Machine-learning estimates, not calculations

surrogate HSE06 run on diamond-cubic Ge [Fd-3m], Bi on Ge's site next to Pt on Ge's site (remark: shallow levels aren't counted) finished: E(+1/0) − E_VBM = 0.2 eV
surrogate HSE06 run on 2H-MoS2, Zn at a site normally held by Mo and a single Hf atom replacing Mo on neighbouring sites (remark: shallow levels aren't counted) finished: position of the 0/-1 level above the VBM = 0.06 eV
ML-HSE06 run on monoclinic Ga2O3, nearest-neighbor pair of a Mo atom occupying a Ga site and Mg on the Ga site (remark: shallow levels aren't counted) finished: ε(0/-1) referenced to the valence band edge = 3.6 eV
estimated HSE06 run on HfZrO4 [Pc], B on Zr's site next to W on Hf's site, an ordered alloy (remark: shallow levels aren't counted) finished: transition level above valence band (+3/+2) = 0.5 eV